Surrogate-model predictions

film of cubic SrPd2(111) on B2 SmRh(111)
functional: ML-estimated r²SCAN+rVV10
work of separation: 2.59 J m-2

film of trigonal Ta2C(0001) on trigonal CaZn2As2(0001)
functional: ML-estimated r²SCAN+rVV10
remark: this method failed a lab check: work of separation
work of separation: 2.6 J m-2

film of A15 Cr3Si(111) on fluorite-type DyH2(111)
functional: ML-estimated r²SCAN+rVV10
work of separation: 3.07 J m-2

film of cubic Nb3Sn(110) on cubic Laves phase HfMo2(110)
functional: ML-estimated r²SCAN+rVV10
work of separation: 6.26 J m-2

P-3m1 TiSe2(0001) on Pm-3m CuAu3(111)
functional: ML-estimated r²SCAN+rVV10
work of separation: 0.87 J m-2

Pm-3m RuAl(100) on Imma Zn2SnO4(010) [spinel (110)]
functional: ML-estimated r²SCAN+rVV10
remark: this method failed a lab check: work of separation
work of separation: 3.6 J m-2

film of hexagonal BaAg5(11-21) on orthorhombic BiVO4(010)
functional: ML-estimated r²SCAN+rVV10
remark: this method failed a lab check: work of separation
work of separation: 0.87 J m-2

Fm-3m Ag(100) on P6222 NbGe2(0001)
functional: ML-estimated r²SCAN+rVV10
work of separation: 2.1 J m-2

film of orthorhombic LaScO3(001) on orthorhombic GdScO3(001)
functional: ML-estimated r²SCAN+rVV10
work of separation: 3.25 J m-2

film of hexagonal Nb5N6(10-10) on MAX-phase V2GaC(0001)
functional: ML-estimated r²SCAN+rVV10
work of separation: 4.22 J m-2

film of orthorhombic CaTi2O4(001) on hexagonal TaB2(10-12)
functional: ML-estimated r²SCAN+rVV10
work of separation: 2.03 J m-2

film of CsCl-type PrMg(100) on cubic BeSe(110)
functional: ML-estimated r²SCAN+rVV10
remark: this method failed a lab check: work of separation
work of separation: 1.08 J m-2

film of cubic Laves phase HfMo2(110) on tetragonal MoO2(100)
functional: ML-estimated r²SCAN+rVV10
work of separation: 3.64 J m-2

film of cubic Ta3Al2C(100) on orthorhombic Pb3O4(100)
functional: ML-estimated r²SCAN+rVV10
remark: this method failed a lab check: work of separation
work of separation: 3.87 J m-2

film of tetragonal NbRu(110) on MAX-phase Zr2InN(0001)
functional: ML-estimated r²SCAN+rVV10
work of separation: 4.47 J m-2

film of hexagonal Ti2InN(0001) on triclinic Nb2Se9(010)
functional: ML-estimated r²SCAN+rVV10
remark: this method failed a lab check: work of separation
work of separation: 3.6 J m-2